Estimates, from a fitted model

# ML-estimated second-order elastic constant C11 [GPa]; ML-estimated Debye temperature [K]; ML-estimated melting temperature T_m [K]; ML-estimated rigidity modulus [GPa]; ML-estimated volume per atom [Å³/atom]
RbGaO₂ [#227]: 133, 338, 1700, 34, 16.38
HgAu: 104, 112, 690, 14, 19.27
PrTlS₂: 79, 202, 1500, 23, 27.5
Mo₃Sb₆.₂₂Te₀.₇₈ [#229]: 183, 281, 1500, 62, 22.3
MgNi₃: 188, 396, 1400, 58, 12.44
Mg₅As₃F: 111, 378, 1500, 37, 19.72
Nd₀.₆Y₀.₄: 59, 177, 1300, 18, 33.6
Al0.8Rh0.05Co6.27W0.88 [Pm-3m]: 271, 455, 1600, 100, 11.60